Rough figures, taken from calculations and perturbed at random

| compound | space group | case | functional | remark | result |
|---|---|---|---|---|---|
| monoclinic ZrO2 | - | complex of the O vacancy and the La-on-Zr substitution at nearest-neighbour separation | approximate HSE06 | - | reaction energy gain for La_Zr(-1) + v_O(0) → La_Zr–v_O(-1) 0.26 eV |
| zinc-blende SiGe | F-43m | nearest-neighbour configuration of the C_Si substitutional defect and C at a site normally held by Si, an ordered alloy | approximate HSE06 | C_Si–C_Si can rearrange into a lower defect; C_Si(0) can rearrange into a lower defect | binding energy (positive if they attract) (C_Si(0) + C_Si(0) → C_Si–C_Si(0)) 0.28 eV |
| zinc-blende GaAs | - | Cu on the Ga sublattice directly beside one Se atom in place of a host As atom | approximate HSE06 | - | pair binding energy for a Fermi level at mid-gap 0.72 eV |
| monoclinic HfO2 | P21/c | nearest-neighbor pair of a Mg_Hf substitution and carbon replacing an oxygen atom | approximate HSE06 | - | binding energy (positive if they attract) (C_O(+4) + Mg_Hf(-2) → C_O–Mg_Hf(+2)) 3.12 eV |
| bixbyite In2O3 | - | interstitial F atom directly beside one F atom in place of a host O atom | approximate HSE06 | F_i can rearrange into a lower defect | binding energy when E_F lies at mid-gap 0.68 eV |
| 4H-SiC | - | complex of substitutional Ga on the Si sublattice and a Ga_Si substitution | approximate HSE06 | - | energy released by the reaction Ga_Si(-1) + Ga_Si(-1) → Ga_Si–Ga_Si(-2) -0.43 eV |
| HfZrO4 | Pc | Si substituting for Hf paired with an O vacancy, an ordered alloy | approximate HSE06 | - | binding energy (positive if they attract) (Si_Hf(-1) + v_O(0) → Si_Hf–v_O(-1)) 0.98 eV |
| germanium | - | one N atom in place of a host Ge atom with the Ga_Ge substitutional defect as its nearest neighbour | approximate HSE06 | - | binding energy, neutral complex from neutral partners 1.73 eV |